Compound	Space group	System	Theory	Result
rhombohedral Ni₃Au₃Li	#160	(0001) facet	ML-r²SCAN	E_surf 0.83 J/m^2
tetragonal MoLu₂O₆	#142	-	ML-r²SCAN	shear modulus μ 52 GPa
orthorhombic Zn₇Rb₄As₇	#63	-	ML-HSE	predicted bandgap 0.00 eV
tetragonal Y₂O₂Te	#139	Y–Te antisite pair, charge: 0	ML-r²SCAN	site-exchange energy for two neighboring atoms 10.61 eV
rhombohedral Be₃Y₂Ge	#166	-	ML-r²SCAN	predicted bandgap 0.00 eV
O12H9Br2IN2Zn	P-1	-	ML-r²SCAN+rVV10	predicted bandgap 3.70 eV
La2NiPdGe4	Amm2	-	ML-r²SCAN	bulk elastic modulus 99 GPa
monoclinic Ba₃Si₅As₄P₃	#15	As–Si antisite pair, charge: 0	ML-r²SCAN+rVV10	site-exchange energy for two neighboring atoms 1.56 eV